Estimates for ideal, clean interfaces

Crystal	Method	Remark	Work of separation [J/m2]
Si (100) (Fd-3m)/KLaO2 (10-14) (R-3m) interface	ML-predicted r2SCAN+rVV10	-	1.64
BaZrO3 (110) (Pm-3m)/AlSb (110) (F-43m) interface	ML-predicted r2SCAN+rVV10	-	1.63
Pb (001) on top of TaN (10−11) (ε-TaN structure)	ML-predicted r2SCAN+rVV10	this method has passed no lab check, and failed one on pairs that react	1.39
P-3m1 MgI2(01-11) on R-3m MgCN2(01-12)	ML-predicted r2SCAN+rVV10	-	0.33
InTe (111) (Fm-3m)/LaPb3 (111) (Pm-3m) interface	ML-predicted r2SCAN+rVV10	-	0.84
Fm-3m YSe(100) on P4/nmm BaZrN2(001)	ML-predicted r2SCAN+rVV10	this method failed a lab check: work of separation	1.26
CoAl(110) on SrMoO4(112) (scheelite structure)	ML-predicted r2SCAN+rVV10	this method failed a lab check: a work of adhesion's change between two substrates	0.87
PbSb2O6 (11-20) (P-31m)/BaSiO3 (001) (P212121) interface	ML-predicted r2SCAN+rVV10	-	1.29